| compound | symmetry | functional | resistivity times mean free path along best axis [×10⁻¹⁶ Ω m²] |
|---|---|---|---|
| Au8MgAl2 | C2/m, No. 12 | ML-r2SCAN | 12.8 |
| VNiIr2 | P4/mmm, No. 123 | ML-r2SCAN | 9.7 |
| Hf2CrCo3 | R-3m, No. 166 | ML-r2SCAN | 12.5 |
| RuZn | P21/c | ML-r2SCAN | 13.7 |
| CaLaNi2 | Amm2 | ML-r2SCAN | 14.3 |
| YLu2In5Fe4Co | P4mm | ML-r2SCAN | 15.0 |
| Mn8Fe3Sb4F3 | C2/m, No. 12 | ML-r2SCAN | 26.7 |
| Ni2Mg6Zr | P6/mmm, No. 191 | ML-r2SCAN | 12.5 |
| PrZr3PbC3 | Pmma, No. 51 | ML-r2SCAN | 19.2 |
| La6Zn3Ga9CoSn16 | P-4m2, No. 115 | ML-r2SCAN | 23.5 |
| MnGaFe16Rh2 | Cmcm, No. 63 | ML-r2SCAN | 13.2 |
| Ge2IrTa | Cmcm, No. 63 | ML-r2SCAN | 15.0 |